# Estimates from a network trained on simulations for materials that may not exist

Crystal & Theory & Remark & E [GPa] \\
\hline
a-Co$_{81}$Hf$_{14}$B$_{5}$ & ML-r2SCAN & a learned potential made the glass; the modulus is about 15% above a fully relaxed glass's & 149 \\
non-crystalline Sb$_{49}$Zr$_{17}$Se$_{34}$ & ML-r2SCAN+rVV10 & a learned potential made the glass & 34.7 \\
non-crystalline 79.5SnO$_{2}$–20.5In$_{2}$O$_{3}$ (mol%) & ML-r2SCAN+rVV10 & a learned potential made the glass & 122 \\
non-crystalline 46ZrO$_{2}$–39.1TiO$_{2}$–14.9Bi$_{2}$O$_{3}$ (mol%) & ML-r2SCAN+rVV10 & a learned potential made the glass & 101 \\
non-crystalline Ge$_{28}$In$_{6}$Si$_{66}$ & ML-r2SCAN+rVV10 & a learned potential made the glass & 95 \\
non-crystalline C$_{70}$Ni$_{30}$ (2.236 g/cm3) & ML-r2SCAN+rVV10 & a learned potential made the glass & 201 \\
amorphous K79P12Ga9 oxide & ML-r2SCAN+rVV10 & a learned potential made the glass & 29.7 \\
amorphous Si60N40 oxynitride with 11% N & ML-r2SCAN+rVV10 & a learned potential made the glass & 80 \\